Values estimated by a neural network for possibly hypothetical materials (not first-principles results):

ML-PBEsol predicts that Zn2OSe (space group P3, #143) has a low-frequency dielectric constant of 12.3.